Learned estimates of DFT results for materials that may not exist:

Q: What does ML-r2SCAN give for Mn3BeP4 [Pm]?
A: The absolute spin polarisation at the Fermi level is 0.0 %.

Q: What does ML-r2SCAN give for Zr3PtAl3 [P-3]?
A: The reflectivity at 633 nm is 53.3 %.

Task: estimate the ML-r2SCAN shifted to the HSE06 gap result for RbSrU2O7 [P4/mmm].
Answer: n⊥c (λ = 589 nm) 2.07

Task: estimate the ML-r2SCAN and r2SCAN+rVV10 result for Be2Al3CuS7 [Fddd].
Answer: R (below Eg) 0.162

Task: estimate the ML-r2SCAN result for Y4Ta15In2Cu3Se26 [Cmmm].
Answer: CIE L* 68.5

Task: estimate the ML-r2SCAN with HSE06 band edges result for Be5Au/In2AsP(001) (remark: this method failed a lab check).
Answer: ΦBp 0.89 eV

Task: estimate the ML-r2SCAN+rVV10 result for a hexagonal Zn(10-10)/cubic InP(110) stack.
Answer: interface dipole Δ -0.19 eV

Task: estimate the ML-r2SCAN result for Al5In3 [P63/mcm].
Answer: imaginary dielectric function ε2 (interband only) at 0.5 eV 238

Q: What does ML-r2SCAN give for a SiAs2O7(11-20) slab [P63/m]?
A: The height of occupied surface states above the valence-band maximum (VBM) is 1.43 eV.

Task: estimate the ML-r2SCAN+rVV10 result for BaMnSn2Se4 [P2/m].
Answer: D_calc 5.69 g/cm³

Task: estimate the ML-r2SCAN result for Sr4Ca2La6Zn9 [Cmcm].
Answer: C12 20 GPa

Task: estimate the ML-r2SCAN result for Fe3BiO6 [R-3] (at 300 K).
Answer: percentage contribution of four-phonon processes to the scattering of heat-carrying phonons 7.4

Q: What does ML-r2SCAN give for Hf9Nb35Sn15Ir2 [R3m]?
A: The lowest plasmon frequency is 18.8 eV.

Task: estimate the ML-r2SCAN result for Ba2Pt6SiSb [C2/m].
Answer: daylight transmission at 10 nm thickness 25.3 %

Q: What does ML-r2SCAN give for Ca2MgAg4Zn3 [P-4m2]?
A: The reflectivity at 633 nm is 84.8 %.

Q: What does ML-r2SCAN+SOC give for Cs2CdSnI6 [R-3]?
A: The r2SCAN-calculated gap including spin-orbit effects is 1.18 eV.

Q: What does ML-r2SCAN give for Ir2KSi [Pmmn]?
A: The Poisson's ratio (μ) is 0.314.

Q: What does ML-r2SCAN give for ZrRh7As2 [I4/mmm]?
A: The reflectivity at 633 nm is 56.9 %.

Task: estimate the ML-r2SCAN result for ordered Ba0.5Ca0.5O [R-3m].
Answer: αe 2.73

Q: What does ML-r2SCAN give for Rh3PtRu2 [Cmmm]?
A: The lowest plasmon frequency is 9.4 eV.

Task: estimate the ML-r2SCAN+rVV10 shifted to the HSE06 gap result for C28H22N8S6 [P-1].
Answer: Abbe value 9.0

Task: estimate the ML-r2SCAN result for Rh5Zn2In [I4/mmm].
Answer: imaginary permittivity ε″ at 633 nm 28.0

Q: What does ML-r2SCAN+U give for SrNiO2 [C2/c]?
A: The ratio of bulk to shear moduli (K/G) is 2.47.

Task: estimate the ML-r2SCAN result for Sc5Al [Cmmm].
Answer: average speed of sound 4.03 km s⁻¹